Surrogate-model predictions

monoclinic HfO2, Na at a Hf site beside K substituting for Hf by ML-HSE06 (remark: shallow levels aren't counted) -> ε(-2/-4) above the valence band maximum 2.11 eV
LaAlO3 (R-3c), As_i in the +5 charge state, rhombohedral by estimated HSE06 -> migration barrier 2.66 eV
rutile GeO2, Be_Ge-Sr_Ge complex by surrogate HSE06 -> binding energy (positive if they attract) (Be_Ge(-2) + Sr_Ge(-2) → Be_Ge–Sr_Ge(-4)) -1.12 eV
monoclinic ZrO2, nitrogen in place of one oxygen atom next to a Cu_i interstitial by ML-predicted HSE06 (remark: shallow levels aren't counted) -> transition level above valence band (+4/+1) 1.37 eV
4H-silicon carbide, interstitial vanadium complexed with interstitial F by ML-predicted HSE06 hybrid DFT -> association energy (positive means attraction) for neutral pair from neutral constituents 3.5 eV
zinc-blende InP, Mn_i-Mn_i complex by estimated HSE06 -> binding energy (positive if they attract) (Mn_i(0) + Mn_i(0) → Mn_i–Mn_i(0)) 0.63 eV
zinc-blende ZnS, complex of a boron atom occupying a zinc site and strontium at a zinc site by ML-HSE06 -> reaction energy gain for B_Zn(-1) + Sr_Zn(0) → B_Zn–Sr_Zn(-1) 0.49 eV
wurtzite ZnO, Sb_Zn-Ta_Zn complex by ML-HSE06 -> pair binding energy at total charge +2 -0.13 eV
CdTe (F-43m), +1 state of W_i, zinc-blende by surrogate r2SCAN -> rate-limiting migration barrier 0.63 eV
bixbyite In2O3 (Ia-3), Mg_In substitution next to a Cr_i interstitial by estimated HSE06 (remark: shallow levels aren't counted) -> +2/+1 thermodynamic level (from VBM) 1.84 eV
hexagonal La2O3, Hf_La substitution paired with manganese substituting for lanthanum by ML-HSE06 (remark: shallow levels aren't counted) -> transition level above valence band (+3/+2) 0.7 eV
zinc-blende GaSb, interstitial C next to interstitial H by ML-estimated HSE06 -> neutral complex dissociation energy 1.32 eV
zinc-blende GaP, Hf_int carrying total charge +4 by ML-predicted HSE06 -> hopping barrier for long-range diffusion 2.44 eV
bixbyite Y2O3, complex of As in place of one Y atom and an extra, interstitial Mn atom by ML-predicted HSE06 -> binding energy (positive if they attract) (As_Y(+2) + Mn_i(+2) → As_Y–Mn_i(+4)) -0.22 eV
zinc-blende ZnSe (F-43m), C_i-Cu_i pair by estimated HSE06 (remark: shallow levels aren't counted) -> (0/-1) level measured from the valence band maximum 2.21 eV
wurtzite AlN, carbon at an aluminum site paired with a hafnium atom occupying an aluminum site by surrogate HSE06 -> E_B (neutral) 2.61 eV
hexagonal gallium nitride, complex formed by an O interstitial and a vanadium interstitial by ML-estimated HSE06 -> association energy (O_i⁰ + vanadium_i²⁺ → (O_i-vanadium_i)²⁺, energy cost of separating the pair) 1.02 eV
Hf0.5Zr0.5O2 in hafnia's polar orthorhombic form, with Hf and Zr in alternate (001) planes, one W atom in place of a host Hf atom paired with the Hf vacancy at nearest-neighbour distance by surrogate HSE06 (remark: shallow levels aren't counted) -> thermodynamic charge transition level (+2/+1) from the valence band 1.04 eV
SnO, +2 state of Ge in interstitial configuration, tetragonal by estimated r2SCAN -> migration energy 0.96 eV
diamond-cubic Ge (Fd-3m), nearest-neighbor pair of S at a Ge site and Cu in place of one Ge atom by ML-estimated HSE06 -> binding energy for Cu_Ge(-1) + S_Ge(+2) → Cu_Ge–S_Ge(+1) 1.52 eV
In0.5Ga0.5As, with In and Ga in alternate (001) planes (the real alloy is mostly random), B on Ga's site next to Ta on Ga's site by estimated HSE06 (remark: shallow levels aren't counted) -> +2/+1 level, VBM-referenced 0.36 eV
β-Si3N4, Li_Si-V_N pair by estimated HSE06 (remark: shallow levels aren't counted) -> thermodynamic +1/0 level above the valence band 0.86 eV
zinc-blende SiGe, Sn_Ge-V_Ge pair, an ordered alloy by ML-estimated HSE06 -> binding energy of the complex formed via Sn_Ge(0) + v_Ge(0) → Sn_Ge–v_Ge(0) 0.46 eV
α-quartz SiO2, mobile interstitial Ge with charge +4 by surrogate HSE06 -> long-range migration barrier 0.69 eV